Estimates for ideal, clean interfaces

We ran surrogate r2SCAN+rVV10 on Pmmn Cu3Sn(001) on I-42d ZnCN2(110) (remark: this method failed a lab check: work of separation) and found that its ideal work of separation (W$_{sep}$) is 0.56 J m⁻². When hexagonal Re(0001) on a hexagonal CdS(0001)B substrate is calculated with surrogate r2SCAN+rVV10 (remark: this method failed a lab check: work of separation), the ideal work of separation (W$_{sep}$) is 2.63 J m⁻².